crystal, symmetry, case, theory, remark, result
Ba8Hf7TiO24, Pm-3m, -, ML-HSE06 hybrid DFT, -, electronic permittivity 4.3
"hexagonal YSi2(10-10)/MgPSe3(0001) Schottky contact, coincidence cell 2", -, -, ML-r²SCAN+rVV10 with HSE06 band edges, this method failed a lab check, electron barrier 0.8 eV
"Pb0.5Sr0.5SnO3/AgSbO3 heterojunction, coherently strained to (001)-oriented LaGaO3", -, -, an ML model of a dielectric-dependent hybrid+SOC, this method failed a lab check, electron barrier from the first layer into the second -2.4 eV
AgCuF4, C2/c, -, ML-HSE06 hybrid DFT, -, estimated band gap 1.7 eV
amorphous Ga69Y31 oxide, -, -, ML-r2SCAN meta-GGA, a learned potential made the glass, static dielectric constant 14
"Ge/Si0.71875Ge0.21875Sn0.0625 heterojunction, coherently strained to (001)-oriented In0.0625Al0.9375As", -, -, ML-HSE06+SOC, this method failed a lab check, hole barrier from the first layer into the second 0.4 eV
Bi2ScGaO6, P21/c, -, ML-r2SCAN meta-GGA, -, static dielectric constant 68
YScAu2, Fm-3m, -, ML-DFT-LDA, -, bulk modulus 118 GPa
Sr4Zn2O, I4/mmm, (001) facet, ML-r²SCAN+rVV10, -, work function 2.7 eV
In3AuSe5, P-1, "(001) facet, from the bulk band edges", ML-HSE06 hybrid DFT, -, ionization potential 6.0 eV
Fe3Mo on amorphous ZrO2 with 2 O/nm² between them, -, -, ML-r2SCAN meta-GGA, a learned potential made the glass, unrelaxed work of separation 2.8 J/m²
BaSrPd2Br12, C2/m, -, ML-r2SCAN meta-GGA, -, shear modulus 7 GPa
amorphous Si0.47B0.53, -, -, ML-r2SCAN meta-GGA, a learned potential made the glass, formation energy 0.2 eV/atom
Li5Lu13Ti2N6O14, I4mm, -, ML-r2SCAN meta-GGA, -, shear modulus 108 GPa
K(110)/Ta2O5(110), -, -, ML-r²SCAN+rVV10, this method failed a lab check, work of separation 1.0 J/m²
MgIn on top of O-terminated diamond(111), -, -, ML-r²SCAN with HSE06 band edges, this method failed a lab check, electron barrier 4.4 eV
YNb(PO4)2(SO4), Cc, -, ML-r2SCAN meta-GGA, -, mean electron effective mass 4 electron masses
CeS3, Cmcm, Sb replacing S, ML-DD-RSH-CAM, further charges may be stable, transition level above valence band (0/-1) 1.2 eV
BaGe2O2N2, Pbcn, N vacancy, ML-HSE06 hybrid DFT, further charges may be stable, transition level above valence band (+1/0) 2.8 eV
Zn0.125Cd0.875S0.5625Te0.4375/InAs on InAs(001), -, -, ML-HSE06+SOC, this method failed a lab check, hole barrier from the first layer into the second -0.5 eV
MnVO4·5H2O, P-1, -, ML-r²SCAN+rVV10, -, hole mass 16 m_e
Zr3Mn3Fe4Pd8, F-43m, -, ML-r2SCAN meta-GGA, -, bulk modulus 151 GPa
Na3VP4S12, P-1, carriers: holes, "ML-HSE06 with spin-orbit coupling where it matters, averaged at 300 K, over all directions", -, mean hole mass in HSE06 6 mₑ
"Y5Si3(10-10)/SrS(100) Schottky contact, coincidence cell 2", -, -, ML-r²SCAN+rVV10 with HSE06 band edges, this method failed a lab check, electron barrier 0.3 eV